# Properties predicted by machine learning for known or invented materials (not calculations)

Within ML-HSE06 + SOC, In0.25Ga0.75As/InAs0.0625P0.9375 on Ge(110) (remark: this method failed a lab check) is found to have a valence-band offset (first layer minus the second layer) of 0.3 eV.

Within ML-HSE06 + SOC, In0.875Ga0.125P/In0.5Ga0.5As0.5625P0.4375 on InP(001) (remark: this method failed a lab check) is found to have a valence-band offset (first layer minus the second layer) of -0.3 eV.

In0.625Ga0.375P/AlAs0.4375P0.5625, strained to AlAs (001) was studied in ML-HSE06 + SOC (remark: this method failed a lab check), where its valence-band offset (first layer minus the second layer) equals 0.3 eV.

Within ML-HSE06 + SOC, Al0.75Ga0.25As0.375P0.4375Sb0.1875/Ge, strained to GaP (110) (remark: this method failed a lab check) is found to have a valence-band offset (first layer minus the second layer) of -0.9 eV.

Within ML-HSE06 + SOC, MgS/In0.4375Al0.1875Ga0.375As, strained to AlP (110) (remark: this method failed a lab check) is found to have a valence-band offset (first layer minus the second layer) of -2.5 eV.

In0.375Al0.625Sb/InAs, strained to GaSb (001) was studied in ML-HSE06 + SOC (remark: this method failed a lab check), where its valence-band offset (first layer minus the second layer) equals 0.5 eV.

Zn0.9375Mg0.0625Te/GaSb, strained to GaSb (001) was studied in ML-HSE06 + SOC (remark: this method failed a lab check), where its valence-band offset (first layer minus the second layer) equals -0.8 eV.

MgS0.5625Se0.4375/In0.375Ga0.625As0.5P0.5 on InP(001) was studied in ML-HSE06 + SOC (remark: this method failed a lab check), where its valence-band offset (first layer minus the second layer) equals -1.9 eV.

Within ML-HSE06 + SOC, Hg0.3125Zn0.6875S/Si0.59375Ge0.40625, strained to Si0.75Sn0.25 (001) (remark: this method failed a lab check) is found to have a valence-band offset (first layer minus the second layer) of -1.1 eV.

Hg0.0625Zn0.9375S0.375Te0.625/Al0.625Ga0.375Sb, strained to GaSb (001) was studied in ML-HSE06 + SOC (remark: this method failed a lab check), where its valence-band offset (first layer minus the second layer) equals -0.6 eV.

Within ML-HSE06 + SOC, In0.9375Al0.0625As/AlAs0.3125Sb0.6875, strained to InAs (110) (remark: this method failed a lab check) is found to have a valence-band offset (first layer minus the second layer) of -0.1 eV.

Within ML-HSE06 + SOC, AlP0.625Sb0.375/In0.25Al0.75P, strained to InP (001) (remark: this method failed a lab check) is found to have a valence-band offset (first layer minus the second layer) of 0.5 eV.

InAs0.5P0.5/AlSb, strained to GaSb (001) was studied in ML-HSE06 + SOC (remark: this method failed a lab check), where its valence-band offset (first layer minus the second layer) equals -0.3 eV.

In0.8125Al0.1875As0.1875P0.8125/In0.4375Al0.5625As, strained to GaAs0.8125Sb0.1875 (001) was studied in ML-HSE06 + SOC (remark: this method failed a lab check), where its valence-band offset (first layer minus the second layer) equals -0.2 eV.

Within ML-HSE06 + SOC, In0.25Al0.75As0.4375P0.5625/GaAs0.9375P0.0625 on In0.4375Ga0.5625P(001) (remark: this method failed a lab check) is found to have a valence-band offset (first layer minus the second layer) of -0.6 eV.

In0.125Al0.1875Ga0.6875P/In0.4375Ga0.5625P on GaAs(001) was studied in ML-HSE06 + SOC (remark: this method failed a lab check), where its valence-band offset (first layer minus the second layer) equals 0.0 eV.